Estimated by a model fitted to DFT

- HfO2 (Pca21), Pd atom at an interstitial site with charge 0, polar orthorhombic: estimated r2SCAN diffusion barrier 1.28 eV